Estimates from a network trained on simulations for known or invented materials (not first-principles results):

crystal & space group & system & theory & remark & result \\
\hline
(1 0 0) In$_2$Cr$_2$Dy$_2$Se$_{11}$ surface & Cm, no. 8 & - & ML-r2SCAN+rVV10 & - & γ$_{surf}$ 0.39 J/m2 \\
In$_2$MoTi$_3$ & P$\bar{3}$1m, no. 162 & - & ML-r²SCAN & - & intrinsic resistivity at 300 K 74 μΩ·cm \\
a-Ge$_{32}$Se$_{21}$Sn$_{20}$Te$_{27}$ & - & - & ML-r2SCAN+rVV10 & a learned potential made the glass & energy of formation ΔE$_f$ -0.09 eV/atom \\
Co$_{21}$Si$_7$W$_{72}$ metallic glass & - & - & ML-r²SCAN & a learned potential made the glass & volumetric mass density 16.37 g/cc \\
Ti$_2$C(110) deposited on MoN(10$\bar{1}$0) & - & - & ML-r2SCAN+rVV10 & this method failed a lab check & work of separation 4.50 J/m2 \\
FeCoSb & P4/nmm, no. 129 & - & ML-r²SCAN & - & ΔE$_f$ 0.05 eV/atom \\
a-Pb$_{0.47}$La$_{0.45}$Hf$_{0.08}$O$_{1.305}$ & - & - & ML-r²SCAN & a learned potential made the glass & static dielectric constant ε$_0$ 21.6 \\
C3H4BrCdN3S & P21/c & - & ML-r2SCAN+rVV10 & - & estimated band gap 4.07 eV \\
a-Si$_{0.81}$Na$_{0.12}$Sr$_{0.07}$O$_{1.75}$ & - & - & ML-r2SCAN with HSE06's shift & a learned potential made the glass; this method failed a lab check & estimated optical band gap E$_g$ from the Tauc plot 6.69 eV \\
RhSi(100) on RbBr(100), fit 2 & - & - & ML-r2SCAN+rVV10 with HSE06 band edges & this method failed a lab check & electron injection barrier 2.11 eV \\
Ca2TiS4 & Pnma & Ho on Ca's site, in the growth that favours it most & ML-r2SCAN+rVV10 with HSE06 band edges & further charges may be stable & formation energy with the Fermi level at midgap -0.11 eV \\
(Eu,Ba)O$_x$-inserted amorphous SiO$_2$/HfO$_2$ (inserted cations: 75% Eu, 25% Ba) & - & - & ML-r²SCAN & a learned potential made the glass; this method failed a lab check; the HfO2 is largely crystalline & ΔV$_{th}$ -0.707 V \\
Fm-3m Al(111) on Fm-3m RbF(100) & - & - & ML-r2SCAN+rVV10 with HSE06 band edges & this method failed a lab check & electron injection barrier 1.88 eV \\
LaPt$_2$/diamond(110) stack & - & - & ML-r2SCAN with HSE06 band edges & this method failed a lab check & electron injection barrier 4.01 eV \\
MnAl$_2$Si$_2$ & Immm, no. 71 & - & ML-r²SCAN & - & estimated band gap 0.00 eV \\
La$_3$NF$_6$ & Pbcm, no. 57 & - & ML-r²SCAN & without LO-TO splitting & highest Γ-point phonon frequency 573 cm^-1 \\
PbZrO$_3$/BiLuO$_3$ interface, coherently strained to (001)-oriented PrScO$_3$ & - & - & an ML model of a dielectric-dependent hybrid + SOC & this method failed a lab check & valence-band edge of PbZrO$_3$ above that of BiLuO$_3$ -0.23 eV \\
Hg$_2$K & P6/mmm, no. 191 & - & ML-r²SCAN & - & estimated band gap 0.00 eV \\
LiMn2Cu3Si2Se8 & R3 & P on Si's site, in the growth that favours it most & ML-r2SCAN with HSE06 band edges & further charges may be stable & formation energy with the Fermi level at midgap 1.56 eV \\
Ca$_{17}$Fe$_{71}$Si$_{12}$ metallic glass & - & - & ML-r²SCAN & a learned potential made the glass; the modulus is about 15% above a fully relaxed glass's & modulus of elasticity in tension 85 GPa \\
V$_2$Ni$_3$O$_8$ & R$\bar{3}$m, no. 166 & - & ML-r²SCAN & - & shear modulus 72 GPa \\
HfH2 on InAs(110) & - & - & ML-r²SCAN & - & areal energy density of the interface 0.78 J/m2 \\
a-SiTaAlO$_x$N$_y$ (Si:Ta:Al = 54:41:5, O:N = 68:32) & - & - & ML-HSE06 & a learned potential made the glass & estimated energy gap including band tails 3.35 eV \\
GaSb/Al$_{0.8125}$Ga$_{0.1875}$As$_{0.125}$Sb$_{0.875}$ interface, coherently strained to (001)-oriented InP & - & - & ML-HSE06 + SOC & this method failed a lab check & valence-band edge of GaSb above that of Al$_{0.8125}$Ga$_{0.1875}$As$_{0.125}$Sb$_{0.875}$ 0.48 eV \\
amorphous SiO$_2$/largely disordered La$_3$Rh interface & - & - & ML-r²SCAN & a learned potential made the glass & rigid work of separation 3.17 J/m2 \\
LuTi on amorphous Al2O3 & - & - & ML-r²SCAN & a learned potential made the glass & rigid work of separation 4.00 J/m2 \\
C$_{17}$H$_{14}$LuFTe$_2$O$_2$ & P2$_1$, no. 4 & - & ML-r2SCAN+rVV10 & - & electron effective mass m* 4.3 m_e \\
(1 1 0) Zr$_7$B$_3$ surface & Cmcm, no. 63 & - & an ML model of the study of adsorption in HSE06 (starting from r2SCAN's structures) & - & C adsorption energy (HSE06) 0.34 eV \\
a-Ge$_{35}$S$_9$Se$_{12}$Te$_{44}$ & - & - & ML-r2SCAN+rVV10 & a learned potential made the glass & modulus of elasticity in tension 21.9 GPa \\
PbTe(110)/GaSb(110) interface & - & - & ML-r2SCAN+rVV10 with HSE06 band edges & - & valence-band edge of PbTe above that of GaSb -0.63 eV \\
K0.5Na0.5Ta0.25Nb0.75O3/KNbO3 on K0.5Na0.5Ta0.25Nb0.75O3(001) & - & - & an ML model of a dielectric-dependent hybrid + SOC & this method failed a lab check & conduction-band edge of KNbO$_3$ above that of K$_{0.5}$Na$_{0.5}$Ta$_{0.25}$Nb$_{0.75}$O$_3$ -0.21 eV \\
corundum-structured In$_2$O$_3$(01$\bar{1}$2)–NiAl(110) interface & - & - & ML-r2SCAN+rVV10 with HSE06 band edges & - & electron injection barrier -0.38 eV \\